Estimated by a model fitted to DFT

[estimated r2SCAN] In2O3 (Ia-3), W migration by the interstitial mechanism, bixbyite, charge +6: long-range migration barrier = 1.79 eV
[ML-estimated r²SCAN] ZrO2 (P21/c), vanadium migration by the interstitial mechanism, monoclinic, charge +2: migration barrier = 2.78 eV